Read every value below as a machine-learned estimate of what the stated method would give, not as a calculation or measurement. Some random noise has been added.

We consider the Zn$_{\mathrm{Al}}$–Pd$_{\mathrm{i}}$ pair in theta-Al$_{2}$O$_{3}$, for which the surrogate HSE06 binding energy (neutral pair from neutral constituents, isolated defects minus complex) is 4.9 eV.
The surrogate HSE06 prediction for the binding energy of the complex for neutral pair from neutral constituents (energy cost of separating the pair) of Bi on O's site next to Mg on Si's site in HfSiO4 (I41/amd) is 6.2 eV.
In the surrogate HSE06 description of Sb on O's site next to interstitial B in cubic Sc2O3 (Ia-3), the binding energy of the complex (isolated defects minus complex) for neutral pair from neutral constituents is 2.89 eV.
Surrogate HSE06 predicts the complex binding energy for neutral pair from neutral constituents (positive = bound) for substitutional Ag on the Si site complexed with substitutional Bi on the O site (Ag(Si)–Bi(O)) in alpha-quartz SiO2 (P3_221) to be about 6.3 eV.
For reference, the surrogate HSE06 binding energy (positive if they attract) (between neutral defects) for a pair made of Mg on the Zr site and C on the Zr site in baddeleyite (zirconium dioxide) is about 1.47 eV.
If you need the association energy (isolated defects minus complex) for neutral defects for interstitial Au next to interstitial S in HfO2 (Pca21), surrogate HSE06 gives 1.62 eV.
This section concerns O(S)–O(i) in cubic SZn, whose binding energy (positive if they attract) (between neutral defects) in surrogate HSE06 is 0.71 eV.
In the surrogate HSE06 description of Ag on Zn's site next to interstitial O in zinc-blende ZnSe (F-43m), the E_bind (energy cost of separating the pair) for neutral pair from neutral constituents is 0.5 eV.
Going by surrogate HSE06, the binding energy (drop in energy from two distant neutral defects to one neutral pair) for the first-neighbour pair formed by a single As atom replacing Se and the C_Se substitutional defect in ML MoSe₂ should be 1.1 eV.
